CaTh2Ge2 (space group P4/mbm), Th and Ge on each other's sites, charge: 0 by ML-r2SCAN -> E_f (close antisite pair) 3.46 eV
In0.5625Al0.1875Ga0.25As/In0.5Al0.5As on InP(001) by ML-HSE06 + SOC (remark: this method failed a lab check) -> electron barrier from the first layer into the second layer 0.37 eV
KMn2MoSe6 (space group R3, rhombohedral) by ML-r²SCAN+U -> E_form -0.73 eV atom⁻¹
film of a-La0.8Ti0.2O1.6 on Si by ML-r²SCAN with hybrid band edges (remark: a learned potential made the glass; this method failed a lab check) -> conduction band offset (insulator minus the semiconductor) 1.84 eV
BL Zr5P2S4 by ML-r²SCAN+rVV10 (remark: this method failed a lab check) -> energy per unit area required to separate the layers 0.374 J m-2
film of a-Ti0.9Ca0.1S1.9 on 4H-SiC by ML-r²SCAN with hybrid band edges (remark: a learned potential made the glass; this method failed a lab check) -> conduction band offset (insulator minus the semiconductor) 0.04 eV
CaAu5/InGaP2(110) Schottky junction by ML-r2SCAN -> specific interfacial energy 0.16 J m-2
Ag3Ga2Al4 (space group P-3m1, trigonal) by ML-r2SCAN -> bulk modulus B 92 GPa
Sc6TiS4 (space group C2/m) by ML-r2SCAN -> shear modulus 50 GPa
AlGaTc2Mo2O16 (space group P3m1, trigonal) by ML-r²SCAN+rVV10 -> effective mass of a hole (m*_h) 7.5 m₀
Tl6Pb3ZnFe2S12 (space group I-4, tetragonal) by ML-r2SCAN -> E_form -0.52 eV atom⁻¹
NaF2(100) (space group Pbca, orthorhombic), from the bulk band edges by ML-r2SCAN -> ionization energy 8.51 eV
amorphous Ge20Te57S23 by ML-r²SCAN+rVV10 (remark: a learned potential made the glass) -> formation energy -0.03 eV atom⁻¹
Mn3SnBi (space group Pnma) by ML-r²SCAN+rVV10 -> bulk modulus B 55 GPa
monolayer GaSe on ZrSiTe by ML-r²SCAN+rVV10 -> unrelaxed W_sep 0.25 J m-2
AcOS(100) (space group Cmce, orthorhombic) by ML-r2SCAN -> ionization energy 5.57 eV